Estimates, from a fitted model

ML-estimated band gap [electronvolts]
Immm SrY2CoO5: 2.3
LaTlS2: 2.5
KHoSb2Se5: 1.2
RbCu2Cl3: 4.1
Nb0.4Ta0.6S2Br2: 1.6
Al1.9Ga0.1N2: 5.9
Rb3Gd2Br9: 4.6
RbTiVO5: 2.5
Pnma BiS0.67O0.33I: 1.4
K3In0.95Co0.05P2: 1.2
PdBr4: 1.1
Cd3HgS4: 1.8
Ga0.95Al0.05SbCl6: 3.7
P21/c Cs5TiP3: 1.3
EuFO: 3.6
Pt0.1Ni0.9Se1.88: 0.26